Within an ML model of a dielectric-dependent hybrid+SOC, the Ca0.5Pb0.5SnO3/BiGaO3 heterojunction, pseudomorphic on PbHf0.75Sn0.25O3(001) (remark: this method failed a lab check) is found to have a conduction band offset Ec(BiGaO3) − Ec(Ca0.5Pb0.5SnO3) of -0.10 eV.

Within an ML model of a dielectric-dependent hybrid+SOC, the SrSnO3/PbZr0.25Sn0.75O3 heterojunction, pseudomorphic on SrTiO3(001) (remark: this method failed a lab check) is found to have a conduction band offset Ec(PbZr0.25Sn0.75O3) − Ec(SrSnO3) of -0.03 eV.

the β-Al0.5Ga1.5O3/β-Al0.25In0.25Ga1.5O3 heterojunction, pseudomorphic on β-Al0.5Ga1.5O3(001) was studied in an ML model of a dielectric-dependent hybrid+SOC (remark: this method failed a lab check), where its conduction band offset Ec(β-Al0.25In0.25Ga1.5O3) − Ec(β-Al0.5Ga1.5O3) equals -0.42 eV.

Within an ML model of a dielectric-dependent hybrid+SOC, the β-Al1.25In0.25Ga0.5O3/β-Al0.5In0.25Ga1.25O3 heterojunction, pseudomorphic on β-AlIn0.25Ga0.75O3(−201) (remark: this method failed a lab check) is found to have a conduction band offset Ec(β-Al0.5In0.25Ga1.25O3) − Ec(β-Al1.25In0.25Ga0.5O3) of -0.49 eV.

Within an ML model of a dielectric-dependent hybrid+SOC, Sr0.5Pb0.5SnO3/KTaO3 on AgSbO3(001) (remark: this method failed a lab check) is found to have a conduction band offset Ec(KTaO3) − Ec(Sr0.5Pb0.5SnO3) of -0.42 eV.

Within an ML model of a dielectric-dependent hybrid+SOC, the LaAl0.5Ga0.5O3/BiAl0.25Sc0.75O3 heterojunction, pseudomorphic on Ba0.5Pb0.5TiO3(001) (remark: this method failed a lab check) is found to have a conduction band offset Ec(BiAl0.25Sc0.75O3) − Ec(LaAl0.5Ga0.5O3) of -1.13 eV.

Within an ML model of a dielectric-dependent hybrid+SOC, the β-Al0.75In0.5Ga0.75O3/β-Al1.5Ga0.5O3 heterojunction, pseudomorphic on β-Al1.5Ga0.5O3(−201) (remark: this method failed a lab check) is found to have a conduction band offset Ec(β-Al1.5Ga0.5O3) − Ec(β-Al0.75In0.5Ga0.75O3) of 1.30 eV.

the PbHf0.5Sn0.5O3/LaAl0.5Lu0.5O3 heterojunction, pseudomorphic on PbZrO3(001) was studied in an ML model of a dielectric-dependent hybrid+SOC (remark: this method failed a lab check), where its conduction band offset Ec(LaAl0.5Lu0.5O3) − Ec(PbHf0.5Sn0.5O3) equals 2.47 eV.

the KTaO3/Ba0.5Sr0.5TiO3 heterojunction, pseudomorphic on PrScO3(001) was studied in an ML model of a dielectric-dependent hybrid+SOC (remark: this method failed a lab check), where its conduction band offset Ec(Ba0.5Sr0.5TiO3) − Ec(KTaO3) equals -0.15 eV.

the YLuO3/LaAl0.5Y0.5O3 heterojunction, pseudomorphic on LaInO3(001) was studied in an ML model of a dielectric-dependent hybrid+SOC (remark: this method failed a lab check), where its conduction band offset Ec(LaAl0.5Y0.5O3) − Ec(YLuO3) equals 0.01 eV.

the β-AlIn0.25Ga0.75O3/β-AlGaO3 heterojunction, pseudomorphic on β-Ga2O3(001) was studied in an ML model of a dielectric-dependent hybrid+SOC (remark: this method failed a lab check), where its conduction band offset Ec(β-AlGaO3) − Ec(β-AlIn0.25Ga0.75O3) equals 0.36 eV.

the BaSn0.5Ti0.5O3/Ba0.5Pb0.5Hf0.75Sn0.25O3 heterojunction, pseudomorphic on Sr0.5Ca0.5SnO3(001) was studied in an ML model of a dielectric-dependent hybrid+SOC (remark: this method failed a lab check), where its conduction band offset Ec(Ba0.5Pb0.5Hf0.75Sn0.25O3) − Ec(BaSn0.5Ti0.5O3) equals -0.05 eV.

Within an ML model of a dielectric-dependent hybrid+SOC, PbZrO3/KTa0.5Nb0.5O3 on PbSnO3(001) (remark: this method failed a lab check) is found to have a conduction band offset Ec(KTa0.5Nb0.5O3) − Ec(PbZrO3) of -1.02 eV.

Within an ML model of a dielectric-dependent hybrid+SOC, the NaTa0.25Nb0.75O3/PbTiO3 heterojunction, pseudomorphic on BaTiO3(001) (remark: this method failed a lab check) is found to have a conduction band offset Ec(PbTiO3) − Ec(NaTa0.25Nb0.75O3) of 0.15 eV.

Ba0.5Pb0.5ZrO3/Ba0.5Sr0.5Hf0.75Sn0.25O3 on PbZrO3(001) was studied in an ML model of a dielectric-dependent hybrid+SOC (remark: this method failed a lab check), where its conduction band offset Ec(Ba0.5Sr0.5Hf0.75Sn0.25O3) − Ec(Ba0.5Pb0.5ZrO3) equals 1.12 eV.

Within an ML model of a dielectric-dependent hybrid+SOC, the K0.5Ag0.5SbO3/PbTiO3 heterojunction, pseudomorphic on Ba0.5Pb0.5HfO3(001) (remark: this method failed a lab check) is found to have a conduction band offset Ec(PbTiO3) − Ec(K0.5Ag0.5SbO3) of 1.79 eV.

Within an ML model of a dielectric-dependent hybrid+SOC, the Ba0.5Pb0.5HfO3/LaLuO3 heterojunction, pseudomorphic on K0.5Na0.5TaO3(001) (remark: this method failed a lab check) is found to have a conduction band offset Ec(LaLuO3) − Ec(Ba0.5Pb0.5HfO3) of 2.84 eV.

KNbO3/KTa0.75Nb0.25O3 on SrTiO3(001) was studied in an ML model of a dielectric-dependent hybrid+SOC (remark: this method failed a lab check), where its conduction band offset Ec(KTa0.75Nb0.25O3) − Ec(KNbO3) equals 0.44 eV.

NaNb0.5Sb0.5O3/CaHf0.25Sn0.75O3 on AgNbO3(001) was studied in an ML model of a dielectric-dependent hybrid+SOC (remark: this method failed a lab check), where its conduction band offset Ec(CaHf0.25Sn0.75O3) − Ec(NaNb0.5Sb0.5O3) equals 0.92 eV.

Within an ML model of a dielectric-dependent hybrid+SOC, the NaNbO3/KTaO3 heterojunction, pseudomorphic on PbHf0.5Ge0.5O3(001) (remark: this method failed a lab check) is found to have a conduction band offset Ec(KTaO3) − Ec(NaNbO3) of 0.34 eV.

the β-Al0.5Ga1.5O3/β-Al0.5In0.25Ga1.25O3 heterojunction, pseudomorphic on β-AlIn0.25Ga0.75O3(001) was studied in an ML model of a dielectric-dependent hybrid+SOC (remark: this method failed a lab check), where its conduction band offset Ec(β-Al0.5In0.25Ga1.25O3) − Ec(β-Al0.5Ga1.5O3) equals -0.21 eV.

Within an ML model of a dielectric-dependent hybrid+SOC, PbHfO3/BaSnO3 on Ba0.5Pb0.5HfO3(001) (remark: this method failed a lab check) is found to have a conduction band offset Ec(BaSnO3) − Ec(PbHfO3) of -1.71 eV.

Within an ML model of a dielectric-dependent hybrid+SOC, the NaSbO3/Ca0.5Pb0.5SnO3 heterojunction, pseudomorphic on NdScO3(001) (remark: this method failed a lab check) is found to have a conduction band offset Ec(Ca0.5Pb0.5SnO3) − Ec(NaSbO3) of 1.81 eV.

Within an ML model of a dielectric-dependent hybrid+SOC, the La0.5Bi0.5AlO3/AgTa0.5Sb0.5O3 heterojunction, pseudomorphic on La0.5Bi0.5ScO3(001) (remark: this method failed a lab check) is found to have a conduction band offset Ec(AgTa0.5Sb0.5O3) − Ec(La0.5Bi0.5AlO3) of -0.24 eV.